Estimated by a model fitted to DFT

* elemental silicon (Si), pair made of substitutional Br and substitutional Ag: ML-predicted HSE binding energy (positive if they attract) (Ag_Si(-1) + Br_Si(0) → Ag_Si–Br_Si(-1)) 2.3 eV
* indium monophosphide (InP), pair made of a Li interstitial and an As-on-In substitution: ML-estimated HSE (remark: shallow levels aren't counted) transition level above valence band (+3/+2) 0.22 eV